Surrogate-model predictions

surrogate r2SCAN+rVV10 predicts that AlB2-type YbSi2(11-20) with a trigonal Zr5Te6(11-20) overlayer has a work of separation of 1.4 J/m².
surrogate r2SCAN+rVV10 predicts that Fddd TiGe2(001) on R-3m RbLaS2(10-14) (remark: this method failed a lab check: work of separation) has a work of separation of 0.8 J/m².
surrogate r2SCAN+rVV10 predicts that rhombohedral CrBr3(0001) with a tetragonal HfO2(101) overlayer has a work of separation of 0.3 J/m².
surrogate r2SCAN+rVV10 gives cubic CoSi2(110) with a cubic AuZn(110) overlayer a work of separation of 2.5 J/m².
surrogate r2SCAN+rVV10 gives orthorhombic BiTi8O7(010) with a fcc Pt(100) overlayer a work of separation of 3.8 J/m².
surrogate r2SCAN+rVV10 predicts that Pbcn V2C(110) on R-3c ScBO3(10-14) (remark: this method failed a lab check: work of separation) has a work of separation of 2.1 J/m².
surrogate r2SCAN+rVV10 predicts that orthorhombic Cd2GeAs4(001) with a cubic Sr3SnO(100) overlayer (remark: this method failed a lab check: work of separation) has a work of separation of 1.2 J/m².
surrogate r2SCAN+rVV10 gives hexagonal PrBr3(10-10) with a monoclinic CaGa4O7(20-1) overlayer a work of separation of 0.5 J/m².